Output of a DFT surrogate for real and hypothetical materials (not simulated directly):

formula & theory & remark & electron barrier from the first layer into the second [eV] \\
\hline
In$_{0.1875}$Ga$_{0.8125}$As$_{0.5625}$Sb$_{0.4375}$–In$_{0.375}$Al$_{0.125}$Ga$_{0.5}$As$_{0.9375}$Sb$_{0.0625}$ heterointerface, strained to GaAs (001) & ML-HSE06 + spin-orbit coupling & this method failed a lab check & -0.21 \\
GaAs–AlSb$_{0.5}$As$_{0.5}$ heterointerface, strained to GaAs (110) & ML-HSE06 + spin-orbit coupling & this method failed a lab check & -0.14 \\